{"formula": "amorphous Zn43Ge43W11Ga3 oxide", "xc": "ML-r2SCAN with HSE06's shift", "remark": "a learned potential made the glass; this method failed a lab check", "estimated optical band gap (Tauc) [eV]": 3.96}
{"formula": "amorphous Ti0.9Hf0.1O2 on GaN", "xc": "ML-r2SCAN with hybrid band edges", "remark": "a learned potential made the glass; this method failed a lab check", "electron barrier from GaN into Ti0.9Hf0.1O2 [eV]": 0.65}
{"formula": "monolayer GaSe on Ru(0001)", "xc": "ML-r2SCAN+rVV10", "work per unit area to rigidly separate the interface [J m-2]": 1.14}
{"formula": "orthorhombic CuHg2AlS4", "sg": "Pmn2_1", "xc": "ML-GW (G0W0@HSE06)", "estimated energy band gap [eV]": 1.44}